* amorphous As8Lu6Se86: ML-r²SCAN with HSE06's shift (remark: a learned potential made the glass; this method failed a lab check) estimated E_Tauc 1.47 eV
* amorphous Zr68La16Al16 oxynitride with 11% N: ML-r²SCAN with HSE06's shift (remark: a learned potential made the glass; this method failed a lab check) estimated E_Tauc 4.08 eV